Machine-learning estimates, not calculations

When P63mc GaN(0001)B on Fm-3m Li2O(111) is calculated with surrogate r2SCAN+rVV10, the interface separation energy is 1.9 J/m2.
When SrTl (100)/CaSe (100) is calculated with surrogate r2SCAN+rVV10 (remark: this method failed a lab check: work of separation), the interface separation energy is 0.81 J/m2.
When ScB2 (11-20)/monoclinic BiVO4 (010) is calculated with surrogate r2SCAN+rVV10 (remark: this method failed a lab check: work of separation), the interface separation energy is 2.81 J/m2.
When YGa2 (0001)/SiO2 (101) (P41212) is calculated with surrogate r2SCAN+rVV10 (remark: this method failed a lab check: work of separation), the interface separation energy is 2.99 J/m2.
We ran surrogate r2SCAN+rVV10 on Nb4N5 (100)/CuGaO2 (01-12) (remark: this method failed a lab check: work of separation) and found that its interface separation energy is 1.21 J/m2.
We ran surrogate r2SCAN+rVV10 on Ta2C (0001)/Y5Ge3 (0001) and found that its interface separation energy is 3.38 J/m2.
We ran surrogate r2SCAN+rVV10 on ZnSnF6 (01-12)/Si3Ge (112) [diamond structure (110)] and found that its interface separation energy is 0.86 J/m2.
When NbGe2 (10-11)/Cr2AlC (0001) is calculated with surrogate r2SCAN+rVV10, the interface separation energy is 4.1 J/m2.